Surrogate-model predictions

Calculations on Si on N's site next to interstitial Na in beta-Si3N4 (P63/m) with surrogate HSE06 yield an association energy (Si_N^- + Na_i^+ → (Si_N–Na_i)^0, energy released on pairing) of 1.01 eV. With ML-HSE06, we obtain for the complex formed by an interstitial Co atom and a substitutional Bi impurity at the Si site in 4H-carborundum (P63mc) an association energy (EF at the VBM, energy released on pairing) of -1.03 eV. With estimated HSE06, we obtain for La on Al's site next to Sn on Al's site in alpha-Al2O3 (R-3c) an association energy (neutral pair from neutral constituents, energy released on pairing) of 0.18 eV. With ML-estimated HSE06, we obtain for the complex formed by an interstitial Cr atom and an interstitial Cr atom in polar orthorhombic hafnium(IV) oxide (Pca21) an association energy (EF at the CBM, energy released on pairing) of -0.16 eV.